# Estimates from a network trained on simulations for known or invented materials

When a film of ruthenium diantimonide (010) on iron monostannide (10-10) is calculated with ML-r2SCAN+rVV10, the minimum interfacial distance is 2.54 Å. We ran ML-r2SCAN+rVV10 on a film of silver chloride (110) on barium antimonate (10-11) and found that its minimum interfacial distance is 2.17 Å. When Fm-3m AgCl(100) on Fm-3m PbTe(110) is calculated with ML-r2SCAN+rVV10, the minimum interfacial distance is 2.82 Å. When a film of Ti3AlC (100) on bismuth orthosilicate (110) is calculated with ML-r2SCAN+rVV10, the minimum interfacial distance is 1.83 Å. When Fm-3m TbAs(100) on I4/mmm Ba2ZrO4(001), fit 2 is calculated with ML-r2SCAN+rVV10, the minimum interfacial distance is 2.28 Å. When a film of LiTl (111) on yttrium scandate (110) is calculated with ML-r2SCAN+rVV10, the minimum interfacial distance is 1.82 Å. We ran ML-r2SCAN+rVV10 on a film of ruthenium (10-10) on zinc cyanamide (100) and found that its minimum interfacial distance is 2.08 Å. When I4/mmm Gd2BiO2(101) on P63/mmc ZrNi3(0001) is calculated with ML-r2SCAN+rVV10, the minimum interfacial distance is 1.98 Å. We ran ML-r2SCAN+rVV10 on a film of RuGe (100) on monoclinic bismuth vanadate (010) and found that its minimum interfacial distance is 1.96 Å. We ran ML-r2SCAN+rVV10 on P3121 B2O3(01-11) on Fd-3m CoAl2O4(100) and found that its minimum interfacial distance is 1.44 Å. When a film of zirconium dodecaboride (110) on rubidium iodate (11-20) is calculated with ML-r2SCAN+rVV10, the minimum interfacial distance is 1.36 Å. We ran ML-r2SCAN+rVV10 on C2/c PrNbO4(22-1) on Amm2 BaTiO3(100) and found that its minimum interfacial distance is 1.92 Å. We ran ML-r2SCAN+rVV10 on Fm-3m La(100) on R-3m Bi2Se3(0001) and found that its minimum interfacial distance is 2.86 Å. We ran ML-r2SCAN+rVV10 on a film of Nb6C5 (021) on HfRu (100) and found that its minimum interfacial distance is 2.07 Å. We ran ML-r2SCAN+rVV10 on a film of titanium silicon carbide (0001) on cubic carbon (110) and found that its minimum interfacial distance is 2.06 Å. When a film of BST50 (100) [perovskite (110)] on Cd2GeAs4 (100) is calculated with ML-r2SCAN+rVV10, the minimum interfacial distance is 2.11 Å. When a film of niobium (110) on cubic tantalum nitride (100), coincidence cell 2 is calculated with ML-r2SCAN+rVV10, the minimum interfacial distance is 2.21 Å. We ran ML-r2SCAN+rVV10 on a film of Zr3AlN (010) on orthorhombic arsenic trisulfide (100) and found that its minimum interfacial distance is 2.40 Å. When Fm-3m PbS(110) on Fm-3m Na2Se(110) is calculated with ML-r2SCAN+rVV10, the minimum interfacial distance is 2.74 Å. When I4/mmm Ba2ZrO4(001) on P63/mmc K3P(10-10) is calculated with ML-r2SCAN+rVV10, the minimum interfacial distance is 2.60 Å. When a film of niobium diboride (10-11) on aluminum phosphide (110) is calculated with ML-r2SCAN+rVV10, the minimum interfacial distance is 2.00 Å. When a film of sodium (100) on V3B4 (110) is calculated with ML-r2SCAN+rVV10, the minimum interfacial distance is 2.57 Å. When Pa-3 MgTe2(110) on F-43m AlSb(110) is calculated with ML-r2SCAN+rVV10, the minimum interfacial distance is 2.67 Å. When a film of copper dialuminide (101) on hexagonal gallium nitride (10-10) is calculated with ML-r2SCAN+rVV10, the minimum interfacial distance is 1.87 Å.